Estimated by a model fitted to DFT

quartz-type GeO2, Hf on Ge's site next to Sc on Ge's site by surrogate HSE06 (remark: shallow levels aren't counted) → E(0/-1) − E_VBM 1.95 eV
β-Ga2O3, complex of one W atom in place of a host Ga atom and the Li interstitial at nearest-neighbour separation by ML-HSE06 → binding energy (positive if they attract) (W_Ga(0) + Li_i(+1) → W_Ga–Li_i(+1)) 0.07 eV
InGaZnO4 in P2/m, nearest-neighbor pair of Na in place of one Ga atom and a Ca_Zn substitution, an ordered alloy by ML-estimated HSE06 → binding energy of the pair in charge state 0 0.23 eV
HfZrO4 in Pc, complex of Lu substituting for Hf and a N_O substitution, an ordered alloy by ML-HSE06 → stabilization energy of the pair in Lu_Hf(-1) + N_O(+3) → Lu_Hf–N_O(+2) 0.66 eV
bixbyite Y2O3, substitutional K on the Y site and interstitial H side by side by ML-predicted HSE06 → binding energy for K_Y(0) + H_i(+1) → K_Y–H_i(+1) 0.44 eV
polar orthorhombic HfO2 in Pca21, interstitial H as a nearest neighbour of the Sn-on-Hf substitution by ML-estimated HSE06 → binding energy for all-neutral constituents 0.96 eV
GaN in P63mc, F atom at an interstitial site with charge +1, wurtzite by ML-r2SCAN → diffusion barrier 1.71 eV
β-Si3N4 in P63/m, In on Si's site next to a vacancy of N by ML-HSE06 → Fermi-level-dependent binding energy at mid-gap 2.32 eV